Neither calculated nor measured, every value below is a machine-learned model's estimate of what the named method would find. Some random noise has been added.

Note on a single Cu atom replacing Ge next to the vanadium interstitial in Ge (Fd-3m) (remark: all defects neutral): binding energy with estimated HSE06 is 2.7 eV.
For a system consisting of an interstitial Nb atom bound to the vacancy-dopant cluster Zn3V in Ge (Fd-3m) (remark: all defects neutral), the estimated HSE06 incremental interstitial binding energy is 2.00 eV.
The table lists the estimated HSE06 neutral binding energy (referenced to the two isolated neutral defects, positive if pairing is favoured) for the first-neighbour pair formed by the Nb_Ge substitutional defect and a single N interstitial in SiGe, ordered as zinc blende (the real alloy is random) as 2.85 eV.
Note that the estimated HSE06 trapping energy (energy released when the neutral cluster binds one more neutral interstitial) for the complex formed when an extra Mn atom between lattice sites joins the vacancy-dopant cluster In2V in silicon is about 2.23 eV.
When the complex formed when Nb at an interstitial site joins the vacancy-centred Sb3V cluster in silicon is treated with estimated HSE06, the attachment energy (one extra neutral interstitial joining a neutral cluster, positive if bound) is about 1.80 eV.
Evaluating the neutral complex binding energy for the 1NN complex of Zr on the Si sublattice with substitutional Co on the Ge site in SiGe (F-43m) with estimated HSE06 gives about 1.7 eV.
For one In atom in place of a host Si atom as a nearest neighbour of vanadium at an interstitial site in Si, the binding energy (cost of moving the two defects far apart, all species neutral) expected from estimated HSE06 is about 1.7 eV.
The entry for an interstitial Ru atom added to a vacancy with two Ga on neighbouring lattice sites in Si (Fd-3m) (remark: all defects neutral) records the estimated HSE06 incremental interstitial binding energy as about 2.7 eV.
The value we adopt for the estimated HSE06 defect-defect binding energy of the nearest-neighbour pair of one O atom in an interstitial position and the H-on-Si substitution in SiGe, ordered as zinc blende (the real alloy is random) (remark: all defects neutral) is about 1.6 eV.
Note on a vacancy whose nearest neighbours include one Se and one Mg in germanium: full dissociation energy (cost of separating the cluster into a vacancy and individual dopants, all neutral) with estimated HSE06 is 4.66 eV.
Property: binding energy (drop in energy from two distant neutral defects to one neutral pair); system: a defect pair in SiGe, ordered as zinc blende (the real alloy is random) with H on the Ge sublattice next to Mg on the Ge sublattice; estimated HSE06 value: 1.7 eV.
